Surrogate-model predictions

Crystal & Symmetry & Case & Functional & Result \\
\hline
ferroelectric orthorhombic hafnium(IV) oxide & - & V_{O}–P_{O} complex & estimated HSE & binding energy E_b (P_{O}[+3] + V_{O}[+2] → (P_{O}–V_{O})[+5], positive = bound) 0.04 eV \\
4H-carborundum & - & N_{i}–Mg_{Si} complex & ML-predicted HSE & binding energy E_b (neutral pair from neutral constituents, positive = bound) 2.4 eV \\
wurtzite GaN & P63mc & Se on N's site next to interstitial Ni & ML-predicted HSE & binding energy E_b (Se_{N}[+1] + Ni_{i}[+2] → (Se_{N}–Ni_{i})[+3], positive = bound) -1.08 eV \\
c-diindium trioxide & - & Be_{i}–La_{In} complex & ML-estimated HSE & binding energy E_b (neutral pair from neutral constituents, positive = bound) 0.18 eV \\
β-gallium sesquioxide & C2/m, #12 & Fe_{Ga}–Fe_{Ga} complex & estimated HSE & binding energy E_b (Fe_{Ga}[0] + Fe_{Ga}[+1] → (Fe_{Ga}–Fe_{Ga})[+1], positive = bound) 0.13 eV \\